Estimated by a model fitted to DFT

diamond cubic Si (Fd-3m), defect pair of Te at a substitutional site and interstitial vanadium by ML-predicted hybrid DFT (HSE06) → E_b (> 0 is attractive) for neutral pair from neutral constituents 0.98 eV